{"formula": "1L-SnSe2/cobalt(0001) interface", "xc": "ML-r²SCAN+rVV10 with HSE06 band edges", "remark": "this method failed a lab check", "E_c − E_F at the interface [eV]": 0.12}
{"formula": "1L-α-In2Se3 (octahedral indium down)/titanium carbide (100) interface", "xc": "ML-r²SCAN+rVV10 with HSE06 band edges", "remark": "this method failed a lab check", "E_c − E_F at the interface [eV]": -0.37}
{"formula": "1L-h-BN/iron(100) interface", "xc": "ML-r²SCAN+rVV10 with HSE06 band edges", "remark": "this method failed a lab check", "E_c − E_F at the interface [eV]": 1.81}
{"formula": "1L-GaTe/AuIn2(111) interface", "xc": "ML-r²SCAN+rVV10 with HSE06 band edges", "remark": "this method failed a lab check", "E_c − E_F at the interface [eV]": 0.59}
{"formula": "1L-PbI2/palladium ditelluride interface", "xc": "ML-r²SCAN+rVV10 with HSE06 band edges", "remark": "this method failed a lab check", "E_c − E_F at the interface [eV]": 0.51}
{"formula": "1L-arsenene/zirconium silicon sulfide interface", "xc": "ML-r²SCAN+rVV10 with HSE06 band edges", "remark": "this method failed a lab check", "E_c − E_F at the interface [eV]": 1.26}
{"formula": "1L-WSSe (S side down)/HfSiS interface", "xc": "ML-r²SCAN+rVV10 with HSE06 band edges", "remark": "this method failed a lab check", "E_c − E_F at the interface [eV]": 0.79}
{"formula": "monolayer SnSe2 on TiS2", "xc": "ML-r²SCAN+rVV10 with HSE06 band edges", "remark": "this method failed a lab check", "E_c − E_F at the interface [eV]": 0.75}
{"formula": "1L-PdSe2/vanadium ditelluride interface", "xc": "ML-r²SCAN+rVV10 with HSE06 band edges", "remark": "this method failed a lab check", "E_c − E_F at the interface [eV]": 1.18}
{"formula": "1L-BiOCl/tungsten disilicide (110) interface", "xc": "ML-r²SCAN+rVV10 with HSE06 band edges", "remark": "this method failed a lab check", "E_c − E_F at the interface [eV]": -0.42}
{"formula": "1L-MoSe2/zirconium silicon sulfide interface", "xc": "ML-r²SCAN+rVV10 with HSE06 band edges", "remark": "this method failed a lab check", "E_c − E_F at the interface [eV]": 1.06}
{"formula": "1L-WSi2N4/silver(110) interface", "xc": "ML-r²SCAN+rVV10 with HSE06 band edges", "remark": "this method failed a lab check", "E_c − E_F at the interface [eV]": 0.50}
{"formula": "1L-WS2/Ta2Se interface", "xc": "ML-r²SCAN+rVV10 with HSE06 band edges", "remark": "this method failed a lab check", "E_c − E_F at the interface [eV]": 0.25}
{"formula": "monolayer ZrSe2 on Cu(111)", "xc": "ML-r²SCAN+rVV10 with HSE06 band edges", "remark": "this method failed a lab check", "E_c − E_F at the interface [eV]": 0.22}
{"formula": "monolayer GaTe on ZrN(100)", "xc": "ML-r²SCAN+rVV10 with HSE06 band edges", "remark": "this method failed a lab check", "E_c − E_F at the interface [eV]": 0.30}
{"formula": "1L-GaTe/antimony(0001) interface", "xc": "ML-r²SCAN+rVV10 with HSE06 band edges", "remark": "this method failed a lab check", "E_c − E_F at the interface [eV]": 0.53}
{"formula": "1L-ZrNCl/niobium(110) interface", "xc": "ML-r²SCAN+rVV10 with HSE06 band edges", "remark": "this method failed a lab check", "E_c − E_F at the interface [eV]": -0.15}
{"formula": "monolayer SnS on ZrSiSe", "xc": "ML-r²SCAN+rVV10 with HSE06 band edges", "remark": "this method failed a lab check", "E_c − E_F at the interface [eV]": 1.71}
{"formula": "monolayer GeSe on Ti(10-11)", "xc": "ML-r²SCAN+rVV10 with HSE06 band edges", "remark": "this method failed a lab check", "E_c − E_F at the interface [eV]": 0.98}
{"formula": "1L-SnSe2/silver(110) interface", "xc": "ML-r²SCAN+rVV10 with HSE06 band edges", "remark": "this method failed a lab check", "E_c − E_F at the interface [eV]": 0.02}
{"formula": "monolayer WSi2N4 on Ga(010)", "xc": "ML-r²SCAN+rVV10 with HSE06 band edges", "remark": "this method failed a lab check", "E_c − E_F at the interface [eV]": 1.43}
{"formula": "1L-arsenene/thallium(10-10) interface", "xc": "ML-r²SCAN+rVV10 with HSE06 band edges", "remark": "this method failed a lab check", "E_c − E_F at the interface [eV]": 0.52}
{"formula": "1L-BiOBr/chromium(100) interface", "xc": "ML-r²SCAN+rVV10 with HSE06 band edges", "remark": "this method failed a lab check", "E_c − E_F at the interface [eV]": -0.69}
{"formula": "1L-MoTe2/zinc(0001) interface", "xc": "ML-r²SCAN+rVV10 with HSE06 band edges", "remark": "this method failed a lab check", "E_c − E_F at the interface [eV]": 0.49}
{"formula": "1L-GaTe/rhodium(110) interface", "xc": "ML-r²SCAN+rVV10 with HSE06 band edges", "remark": "this method failed a lab check", "E_c − E_F at the interface [eV]": 0.86}
{"formula": "1L-MoSSe (Se side down)/rhodium ditelluride interface", "xc": "ML-r²SCAN+rVV10 with HSE06 band edges", "remark": "this method failed a lab check", "E_c − E_F at the interface [eV]": 1.19}
{"formula": "1L-WS2/tantalum carbide (100) interface", "xc": "ML-r²SCAN+rVV10 with HSE06 band edges", "remark": "this method failed a lab check", "E_c − E_F at the interface [eV]": 0.22}
{"formula": "1L-h-BN/platinum(111) interface", "xc": "ML-r²SCAN+rVV10 with HSE06 band edges", "remark": "this method failed a lab check", "E_c − E_F at the interface [eV]": 3.94}
{"formula": "1L-WSe2/vanadium diselenide interface", "xc": "ML-r²SCAN+rVV10 with HSE06 band edges", "remark": "this method failed a lab check", "E_c − E_F at the interface [eV]": 1.56}
{"formula": "1L-phosphorene/Nb2CS2 interface", "xc": "ML-r²SCAN+rVV10 with HSE06 band edges", "remark": "this method failed a lab check", "E_c − E_F at the interface [eV]": 1.31}
{"formula": "1L-WSSe (Se side down)/cobalt disilicide (110) interface", "xc": "ML-r²SCAN+rVV10 with HSE06 band edges", "remark": "this method failed a lab check", "E_c − E_F at the interface [eV]": 1.10}
{"formula": "monolayer InSe on Ni(100)", "xc": "ML-r²SCAN+rVV10 with HSE06 band edges", "remark": "this method failed a lab check", "E_c − E_F at the interface [eV]": 0.58}